Estimates, from a fitted model

# ML-estimated highest zone-centre phonon frequency [cm⁻¹]; ML-estimated bulk modulus [GPa]
TbTeO₃ is 698 90
lanthanum neodymium oxide La₁.₈Nd₀.₂O₃ (P3̄m1) is 527 120
In₃AsP₂ is 320 65
intermetallic LiCaBi is 321 37
tungsten ruthenium sulfide W₀.₀₈Ru₀.₉₂S₁.₉₅ is 468 190
Gd2TlSi2 is 329 75
AlAs₀.₉₅Sb₀.₀₅ is 378 74
calcium tin nitride CaSn₂N₆ is 1038 130
rhodium oxide RhO₆ is 1146 20
RhAsO₄·H₂O is 2332 73
calcium tungsten oxide Ca₂WO₄ is 726 130
MnPS1.66Se1.34 is 573 33
samarium rhodium carbide SmRh₃C is 504 190
Sr₂CaCl₂O₂ is 446 60
Sr2CaCrO6 is 815 110
lithium iridium tungsten oxide Li₂IrW₂O₉ (Cc) is 939 100
YbAgGe₀.₆Sn₀.₄ is 198 74
K₂NaCe₀.₁In₀.₉F₆ is 526 41
Yb3In0.7Ce0.3O0.87 is 272 58
Mg0.6Zn0.4Fe2O4 is 691 180
MnCr2H2O6 is 1847 130
PO₃ is 1379 23
calcium iridium platinum oxide CaIr₀.₁₁Pt₀.₈₉O₃ is 661 170
K₂NaSc₀.₉₇Cr₀.₀₃F₆ is 526 44